Output of a DFT surrogate for real and hypothetical materials (not first-principles results).

ML-r2SCAN meta-GGA run on Li₂CaBr₄ (space group I4/mmm) finished: electronic permittivity by r2SCAN = 3.17
ML-HSE06 hybrid DFT run on Mg4MnRuO8 (space group Cmmm) finished: electronic permittivity = 4.31